Estimated by a model fitted to DFT

surrogate HSE06 run on Hf0.5Zr0.5O2 in hafnia's polar orthorhombic form, with Hf and Zr in alternate (001) planes, Y_Hf substitutional defect immediately neighbouring the Zn_Hf substitutional defect (remark: shallow levels aren't counted) finished: thermodynamic +1/0 level above the valence band = 0.65 eV